* V5Ge3 (P63/mcm), V migration by the vacancy mechanism, path: the easiest: ML-r²SCAN on a learned potential's paths activation barrier for hopping 1.52 eV
* Np$_{2}$NaCs$_{3}$S$_{6}$ (C2/m), diffusion of interstitial cesium, ion charge: 1, path: the easiest: ML-HSE06 on a learned potential's paths activation barrier for hopping 0.33 eV